| Compound | Symmetry | Theory | Estimated E_gap [eV] |
|---|---|---|---|
| Li2Y3AlTa2O12 | I41/acd | ML-HSE06 | 5.58 |
| NaSr2SbSe | P4/nmm | ML-HSE06 | 1.17 |
| Mg2BeO3 | Pnma | ML-evGW0 | 8.70 |
| Tl3LiTe2 | P21/c | ML-HSE06 | 1.12 |
| Zr2SbI2NO | P2/m | ML-DD-r2SCANH with spin-orbit coupling | 0.64 |
| V3Cu7AuSe13 | P21/m | ML-HSE06 | 0.00 |
| KBr | F-43m | ML-HSE06 | 5.45 |
| PtAlTaO6 | P42nm | ML-HSE06 | 2.93 |